Estimated by a model fitted to DFT

* tetragonal GeO2, first-neighbour pair formed by Cl occupying one O site and an interstitial N atom: ML-HSE06 (remark: shallow levels aren't counted) +3/+2 level relative to the VBM 0.48 eV